Predictions of a model fitted to DFT for materials that may not exist

Within ML-r²SCAN+rVV10, melt-quenched amorphous scandium zirconium hafnium tellurium oxide (Zr/(Sc+Zr+Hf+Te) = 0.39, Hf/(Sc+Zr+Hf+Te) = 0.11, Te/(Sc+Zr+Hf+Te) = 0.07) (remark: a learned potential made the glass) is found to have a density of 5.39 g/cm³.
Cu2MnSnSe2S2 (C2) was studied in ML-r2SCAN meta-GGA, where its static permittivity equals 12.5.
the KTaO₃/SrSnO₃ heterojunction (substrate: PbHfO₃(001)) was studied in an ML model of a dielectric-dependent hybrid with spin–orbit coupling (remark: this method failed a lab check), where its hole barrier from the first layer into the second equals 0.61 eV.
C₁₁H₁₀Cu₂I₂Sn₂S (P1̄, #2) was studied in ML-HSE06 hybrid DFT, where its predicted band gap equals 2.58 eV.